Task: estimate the ML-HSE06 hybrid DFT result for Si$_{0.39}$Al$_{0.36}$Sr$_{0.15}$Ti$_{0.1}$O$_{1.67}$ glass (remark: a learned potential made the glass).
Answer: predicted band gap including tail states 4.8 eV

Q: What does ML-r²SCAN+rVV10 give for the (110) surface of ReGe2 (I4/mmm)?
A: The WF is 4.6 eV.

Task: estimate the ML-PBEsol + SOC result for NiAs$_{3}$ (Im-3).
Answer: intrinsic resistivity at 300 K 48 uOhm cm

Task: estimate the ML-r²SCAN+rVV10 result for B$_{0.8}$Si$_{0.1}$Y$_{0.1}$O$_{1.55}$ glass (remark: a learned potential made the glass).
Answer: formation energy -2.7 eV per atom